Wherever a method is named below, the value is a machine-learned estimate of what it would give, not a calculation or measurement. Some random noise has been added.

Our ML-estimated r2SCAN estimate of the interface segregation energy (referenced to the dopant inside the semiconductor, negative if the best interface site attracts it) for an interstitial vanadium atom at the interface of GdSi on Si(110) (remark: an idealized interface) is about -2.0 eV.
For the pair binding energy (neutral charge states, negative if unbound) of Pd at an interstitial site in the first coordination shell of Re at a site normally held by Mg in rock-salt MgO, ML-estimated HSE06 yields 1.5 eV.
For the dopant segregation energy of an interface between Pt5Ga3 (relaxed from COD 1523253) and Si(001) containing the Bi_Si substitutional defect (remark: an idealized interface), ML-estimated r2SCAN yields -1.0 eV.
Modelling a layer of Li(110) on a substrate of B-ended aluminium diboride-type TiB2(0001) with a sheet density of 3.8e14 H atoms per cm² sandwiched between them (remark: not checked against measurements) with ML-estimated r2SCAN, one finds that the separation energy per unit area (after relaxation, impurity kept on the side that minimizes the energy) is about 3.3 J/m2.
The ML-estimated r2SCAN+rVV10 number for the relaxed work of adhesion of C40-type TaSi2(10-11) covered first with Cl at 0.40 monolayer coverage and then with Au(111) (remark: this method has passed no lab check, and failed one on pairs that react) is 0.54 J/m².
Based on ML-estimated HSE06, the association energy (energy released on pairing, with all species neutral) for the nearest-neighbour configuration of Ti at an interstitial site and the F_O substitutional defect in rhombohedral LaAlO3 is estimated at -0.41 eV.
The pair binding energy obtained with ML-estimated HSE06 for La occupying one Be site directly beside a single Pt interstitial in BeO (remark: all defects neutral) is about 1.8 eV.
The table lists the ML-estimated HSE06 binding energy for fluorite CeO2 with the Mg_Ce substitutional defect sitting right next to one Cu atom in place of a host Ce atom (remark: all defects neutral) as about 0.33 eV.
Our ML-estimated r2SCAN+rVV10 estimate of the relaxed separation work for the Ag(001)/CaF2(111) (fluorite structure) interface with 7.9e14 atoms/cm² of Cr (remark: this method failed a lab check: a work of adhesion's change between two substrates) is about 0.8 J/m².
Method: ML-estimated r2SCAN; property: segregation energy (minimum dopant energy over interface sites minus its energy within the semiconductor); structure: an extra S atom between lattice sites where La meets Si(110) (remark: an idealized interface); value: about -4.6 eV.
We report the ML-estimated HSE06 interstitial trapping energy (energy before capture minus energy after, neutral charge states throughout) for one Mn atom in an interstitial position held at the Sb3V cluster in Si (Fd-3m) as 1.6 eV.
The entry for the B interstitial with one vanadium atom in an interstitial position as its nearest neighbour in Ge records the ML-estimated HSE06 neutral binding energy (referenced to the two isolated neutral defects, positive if pairing is favoured) as 2.05 eV.
The short answer is that the ML-estimated HSE06 neutral-pair binding energy (positive when the pair is more stable than its separate neutral parts) for an extra W atom between lattice sites in the first coordination shell of Se occupying one O site in rutile SnO2 is 0.06 eV.
With ML-estimated HSE06, the cluster binding energy (isolated neutral vacancy and dopants minus the neutral cluster) for a dopant-vacancy complex of composition Bi4V in Ge (Fd-3m) is 5.9 eV.
